Approximate values from a learned model for real and hypothetical materials:

When melt-quenched amorphous SiO2–Al2O3–ZnO (79.1 mol% SiO2, 9.9 mol% Al2O3, 11 mol% ZnO) is calculated with ML-r²SCAN+rVV10 (remark: a learned potential made the glass), the formation energy is -2.89 eV/atom.